{"formula": "NiPt2Ge8", "sg": "C2/m", "xc": "ML-r2SCAN meta-GGA", "ε″ (interband, 1.25 eV)": 37}